# Estimates from a network trained on simulations for known or invented materials (not simulated directly)

With ML-r2SCAN+rVV10, we obtain for C8H4AuN4IrS4 in No. 131 (at a temperature of 300 K) an isotopically pure lattice thermal conductivity of 1.6 W/(m K). With ML-r2SCAN+U, we obtain for Sr2AsLuO6 in No. 14 (at a temperature of 300 K) an isotopically pure lattice thermal conductivity of 4 W/(m K). With ML-r2SCAN+rVV10, we obtain for TaNa3Te2S2 in No. 35 a mean lattice thermal conductivity with one isotope of each element at 300 K by the Boltzmann equation in r2SCAN of 0.6 W/(m K). Calculations on Ge2TeS in Pmc21 (at 300 K) with ML-r2SCAN+rVV10 yield an isotopically pure lattice thermal conductivity of 2.0 W/(m K). Calculations on Y2SnS5 in Pbam (at 300 K) with ML-r²SCAN yield an isotopically pure lattice thermal conductivity of 4 W/(m K). Calculations on Cd3Te2S in No. 156 with ML-r2SCAN+rVV10 yield a mean lattice thermal conductivity with one isotope of each element at 300 K by the Boltzmann equation in r2SCAN of 3 W/(m K). Calculations on Ag3GaTa4Li2O14 in No. 136 (temperature: 300) with ML-r²SCAN yield a mean lattice thermal conductivity with one isotope of each element at 300 K by the Boltzmann equation in r2SCAN of 2.0 W/(m K). Calculations on Ga9Y10La5O36 in No. 36 (at a temperature of 300 K) with ML-r²SCAN yield an isotopically pure lattice thermal conductivity of 3.2 W/(m K). With ML-r²SCAN, we obtain for HfInZnN3 in No. 160 (at a temperature of 300 K) an isotopically pure lattice thermal conductivity of 12 W/(m K). Calculations on MnS2 in No. 164 (at a temperature of 300 K) with ML-r2SCAN+rVV10 yield an isotopically pure lattice thermal conductivity of 40 W/(m K). Calculations on Ti4CdZn3O12 in No. 204 (at a temperature of 300 K) with ML-r²SCAN yield an isotopically pure lattice thermal conductivity of 2.7 W/(m K). With ML-r2SCAN+U, we obtain for V2SnNiO7 in No. 5 (at a temperature of 300 K) an isotopically pure lattice thermal conductivity of 1.8 W/(m K). Calculations on Bi2CrSbS6 in P42/mnm with ML-r2SCAN+rVV10 yield a mean lattice thermal conductivity with one isotope of each element at 300 K by the Boltzmann equation in r2SCAN of 1.6 W/(m K). With ML-r2SCAN+U, we obtain for Mn2SiO5 in No. 64 (at a temperature of 300 K) an isotopically pure lattice thermal conductivity of 9 W/(m K). With ML-r²SCAN, we obtain for HfRb2Te3 in No. 12 a mean lattice thermal conductivity with one isotope of each element at 300 K by the Boltzmann equation in r2SCAN of 0.7 W/(m K). Calculations on Ca2Na3CsSi2S8 in No. 3 (temperature: 300) with ML-r²SCAN yield a mean lattice thermal conductivity with one isotope of each element at 300 K by the Boltzmann equation in r2SCAN of 0.7 W/(m K). Calculations on YCd2AgTe4 in No. 121 with ML-r2SCAN+rVV10 yield a mean lattice thermal conductivity with one isotope of each element at 300 K by the Boltzmann equation in r2SCAN of 0.9 W/(m K). With ML-r²SCAN, we obtain for MgCdZn2S4 in I-42m a mean lattice thermal conductivity with one isotope of each element at 300 K by the Boltzmann equation in r2SCAN of 11 W/(m K). With ML-r²SCAN, we obtain for Bi3HgZn2As3O15 in No. 2 (at a temperature of 300 K) an isotopically pure lattice thermal conductivity of 1.3 W/(m K). Calculations on AsO5P in No. 39 (temperature: 300) with ML-r²SCAN yield a mean lattice thermal conductivity with one isotope of each element at 300 K by the Boltzmann equation in r2SCAN of 8 W/(m K). Calculations on GeSnSe4 in I-4 (temperature: 300) with ML-r2SCAN+rVV10 yield a mean lattice thermal conductivity with one isotope of each element at 300 K by the Boltzmann equation in r2SCAN of 2.6 W/(m K). Calculations on Y2OS2 in P21/c with ML-r2SCAN+rVV10 yield a mean lattice thermal conductivity with one isotope of each element at 300 K by the Boltzmann equation in r2SCAN of 4 W/(m K). Calculations on CdAg2SiSe4 in No. 31 with ML-r²SCAN yield a mean lattice thermal conductivity with one isotope of each element at 300 K by the Boltzmann equation in r2SCAN of 0.5 W/(m K). Calculations on ZrAgKS3 in No. 11 (at a temperature of 300 K) with ML-r²SCAN yield an isotopically pure lattice thermal conductivity of 1.2 W/(m K).